# Machine-learning estimates for real and hypothetical materials (not calculations)

According to ML-r²SCAN+rVV10 with HSE06 band edges, NiSi(001) on BaCu₄S₃(010) (remark: this method failed a lab check) has a φ_Bn of 0.0 eV.
At the ML-r²SCAN+rVV10 with HSE06 band edges level, PtTe(0001) on KYS₂(101̄4) (remark: this method failed a lab check) shows a φ_Bn of 2.2 eV.
According to ML-r²SCAN+rVV10 with HSE06 band edges, P63/mmc C(0001) on I4/mmm CsAuCl3(001) (remark: this method failed a lab check) has a φ_Bn of 0.3 eV.
At the ML-r²SCAN+rVV10 with HSE06 band edges level, Pd₂Si(101̄0) on Lu₂O₃(100) (remark: this method failed a lab check) shows a φ_Bn of 2.3 eV.
At the ML-r²SCAN+rVV10 with HSE06 band edges level, Pbcn V2C(110) on P42/nmc Zn3P2(001) (remark: this method failed a lab check) shows a φ_Bn of 0.8 eV.
At the ML-r²SCAN+rVV10 with HSE06 band edges level, YMg(100) on Bi₂Te₃(0001) (remark: this method failed a lab check) shows a φ_Bn of -0.5 eV.
At the ML-r²SCAN+rVV10 with HSE06 band edges level, NiGe(101) on Ba₃SiO₅(112) (remark: this method failed a lab check) shows a φ_Bn of 3.7 eV.
According to ML-r²SCAN+rVV10 with HSE06 band edges, Nb₂B₃(010) on CaTe(100) (remark: this method failed a lab check) has a φ_Bn of 0.2 eV.
According to ML-r²SCAN+rVV10 with HSE06 band edges, ScAl₃(110) on AgSbF₆(110) (remark: this method failed a lab check) has a φ_Bn of 0.2 eV.
At the ML-r²SCAN+rVV10 with HSE06 band edges level, P6/mmm YCu5(0001) on I4/mcm AgAuF4(101) (remark: this method failed a lab check) shows a φ_Bn of 0.9 eV.
According to ML-r²SCAN+rVV10 with HSE06 band edges, YGe(001) on Si₃Ge(112) [diamond structure (110)] (remark: this method failed a lab check) has a φ_Bn of 0.5 eV.
At the ML-r²SCAN+rVV10 with HSE06 band edges level, Pmmn Cu3Sn(001) on Cmcm InPO4(001) (remark: this method failed a lab check) shows a φ_Bn of 2.3 eV.
According to ML-r²SCAN+rVV10 with HSE06 band edges, Ho(0001) on InGaP₂(112) [zincblende (110)] (remark: this method failed a lab check; 4f levels left out) has a φ_Bn of 0.8 eV.
According to ML-r²SCAN+rVV10 with HSE06 band edges, TiRu(110) on Si(100) (remark: this method failed a lab check) has a φ_Bn of 0.5 eV.
According to ML-r²SCAN+rVV10 with HSE06 band edges, LaPd₃(110) on Zn₂SnO₄(010) [spinel (110)] (remark: this method failed a lab check) has a φ_Bn of 0.1 eV.
According to ML-r²SCAN+rVV10 with HSE06 band edges, 1T'-MoTe₂(001) on Si₂N₂O(100) (remark: this method failed a lab check) has a φ_Bn of 2.9 eV.
At the ML-r²SCAN+rVV10 with HSE06 band edges level, NiSi₂(110) on hexagonal CdSe(101̄0) (remark: this method failed a lab check) shows a φ_Bn of 0.1 eV.
At the ML-r²SCAN+rVV10 with HSE06 band edges level, hexagonal Co(0001) on KCuO₂(110) (remark: this method failed a lab check) shows a φ_Bn of 0.5 eV.
According to ML-r²SCAN+rVV10 with HSE06 band edges, Im-3m K(110) on P4/nmm SnO(001) (remark: this method failed a lab check) has a φ_Bn of -0.4 eV.
According to ML-r²SCAN+rVV10 with HSE06 band edges, ZrW₂(110) on CuGaO₂(011̄2) (remark: this method failed a lab check) has a φ_Bn of 0.8 eV.
At the ML-r²SCAN+rVV10 with HSE06 band edges level, SrTl(100) on Cu₂CdSiSe₄(010) (remark: this method failed a lab check) shows a φ_Bn of 0.3 eV.
At the ML-r²SCAN+rVV10 with HSE06 band edges level, PtSi(100) on AlN(0001)B, lattice match 2 (remark: this method failed a lab check) shows a φ_Bn of 2.4 eV.
At the ML-r²SCAN+rVV10 with HSE06 band edges level, TaN(101̄0) (P6̄2m) on B₆As(0001) (remark: this method failed a lab check) shows a φ_Bn of 1.4 eV.
According to ML-r²SCAN+rVV10 with HSE06 band edges, Ni₃Se₂(011̄2) on CaZn₂P₂(0001) (remark: this method failed a lab check) has a φ_Bn of 1.2 eV.